Within ML-DFT-r2SCAN, orthorhombic MgB2C2 (Pnnm) (for T = 300 K) is found to have a percentage share of four-phonon interactions in the scattering of heat-conducting phonons of 5.11.

rhombohedral Sr4Sn4O11 (R3m) (for T = 300 K) was studied in ML-DFT-r2SCAN, where its percentage share of four-phonon interactions in the scattering of heat-conducting phonons equals 18.4.